crystal	space group	method	spin-splitting coefficient αCB [eV Å]
C18H20S2NiO4	P-1	ML-r²SCAN+SOC	0.000